Formula, Space group, Functional, Estimated bandgap [eV]
As₂ClCr₂NaO₁₁Y, No. 1, ML-r2SCAN meta-GGA, 1.44